Estimates from a network trained on simulations for known or invented materials (not first-principles results)

K4SnSe4 in P-43n / ML-r2SCAN / mean lattice thermal conductivity with one isotope of each element at 300 K by the Boltzmann equation in r2SCAN 0.54 W/(m K)
Bi(0001)/Pd2Si(11−21) (Fe2P structure) / ML-r2SCAN+rVV10 (remark: this method failed a lab check) / work of separation 1.12 J/m²
Li2Mg3In4Se4S6 in P4/m, No. 83 / ML-r2SCAN and r2SCAN+rVV10 / electronic permittivity 5.41
a-Te72As15Se13 / ML-r2SCAN with HSE06's shift (remark: a learned potential made the glass; this method failed a lab check) / estimated Tauc gap 0.61 eV
LaGe/c-BN(110) Schottky junction / ML-r2SCAN / interface energy 2.77 J/m²
amorphous Co50B24Ti10Pb16 / ML-r2SCAN (remark: a learned potential made the glass) / density 8.67 g/cm³
Y8AuGe5 in I-4, Ge migration by the vacancy mechanism, path: the easiest / ML-r2SCAN on a learned potential's paths / migration barrier 1.77 eV
Ba3ZrSn2O9 in P-3m1 / ML-r2SCAN / bulk modulus 161 GPa
hexagonal Re(0001)/trigonal Sb2Te(0001) interface / ML-r2SCAN+rVV10 (remark: this method failed a lab check) / work of separation 1.83 J/m²
junction between PbTi0.75Hf0.25O3 and CaSnO3 on PrScO3(001) / an ML model of a dielectric-dependent hybrid + SOC (remark: this method failed a lab check) / hole barrier from the first layer into the second 1.73 eV
SrCu2HfS4 in I222, No. 23 / ML-r2SCAN / electronic permittivity 6.17
a-Al0.53Si0.47O0.81N0.61 / ML-r2SCAN (remark: a learned potential made the glass) / static dielectric constant 8.2
1L BiOCl in contact with Ga(010) / ML-r2SCAN+rVV10 with HSE06 band edges (remark: this method failed a lab check) / electron barrier -0.19 eV
BeSi2C2 in R3m, No. 160 / ML-r2SCAN / shear modulus 154 GPa
SrF2 in Fm-3m, No. 225 / ML-r2SCAN / mean linear thermal expansion at 300 K 17.8 ppm/K
a-Ge59Te24Se17 / ML-r2SCAN (remark: a learned potential made the glass) / static dielectric constant 25.9